Surrogate-model predictions

ML-estimated r2SCAN+rVV10 run on orthorhombic perovskite NdRhO3 (001) deposited on trigonal Si3N4 (10-10) finished: work of separation = 3.97 J/m²
ML-estimated r2SCAN+rVV10 run on Ccce AuSn4(010) on Fm-3m SrSe(100) (remark: this method failed a lab check: work of separation) finished: work of separation = 0.73 J/m²
ML-estimated r2SCAN+rVV10 run on Pt (111)/Zr-ended 211 MAX-type Zr2SnC (0001) stack (remark: this method has passed no lab check, and failed one on pairs that react) finished: work of separation = 5.93 J/m²
ML-estimated r2SCAN+rVV10 run on Fd-3m MgAl2O4(100) on C2/c Li3TaO4(001) finished: work of separation = 1.74 J/m²
ML-estimated r2SCAN+rVV10 run on Cu3Au-type VIr3 (100) deposited on face-centered cubic Au (111) finished: work of separation = 4.05 J/m²
ML-estimated r2SCAN+rVV10 run on orthorhombic Y4C5 (010) deposited on enargite-type Cu3PSe4 (010) (remark: this method failed a lab check: work of separation) finished: work of separation = 3.21 J/m²
ML-estimated r2SCAN+rVV10 run on rhombohedral RbHoS2 (0001) deposited on orthorhombic K2PtS2 (011) finished: work of separation = 0.51 J/m²
ML-estimated r2SCAN+rVV10 run on tetragonal Mo2B (211) deposited on cubic PbS (100) (remark: this method failed a lab check: work of separation) finished: work of separation = 2.31 J/m²
ML-estimated r2SCAN+rVV10 run on hexagonal Re (10-10) deposited on trigonal SrMg2As2 (10-11) (remark: this method failed a lab check: work of separation) finished: work of separation = 1.71 J/m²
ML-estimated r2SCAN+rVV10 run on CsCl-type PrMg (100) deposited on cubic PtSn2 (110) finished: work of separation = 2.4 J/m²
ML-estimated r2SCAN+rVV10 run on Ca(111) on Ta-ended Ta2N(10−11) (ε-Fe2N structure) (remark: this method has passed no lab check, and failed one on pairs that react) finished: work of separation = 2.52 J/m²
ML-estimated r2SCAN+rVV10 run on hexagonal MoSe2 (0001) deposited on orthorhombic SrZnO2 (100) finished: work of separation = 0.37 J/m²